Output of a DFT surrogate for real and hypothetical materials:

Calculations on Sb2TeO6 in P21/c with ML-r²SCAN yield a F_vib(200 K) of 49.6 meV per atom.
Calculations on Y2OSe2 in P21/c with ML-r²SCAN yield a F_vib(200 K) of 15.2 meV per atom.
Calculations on P7Pd3 in P63mc with ML-r²SCAN yield a F_vib(200 K) of 33.1 meV per atom.
With ML-r²SCAN, we obtain for SrZrB2O6 in C2/c a F_vib(200 K) of 84.5 meV per atom.